Learned estimates of DFT results (not first-principles results).

According to ML-r2SCAN+rVV10 with HSE06 band edges, the PrSF(001) (P4/nmm)/SnO(001) (P4/nmm) interface (remark: 4f levels left out) has a hole barrier from PrSF into SnO of -1.96 eV.